Neural-network predictions (not calculations).

Li vacancy migration in tetragonal CsLiTe in P4/nmm, No. 129 (ion charge: 1, path: the easiest) was studied in ML-HSE06 on a learned potential's paths, where its migration energy barrier equals 0.59 eV.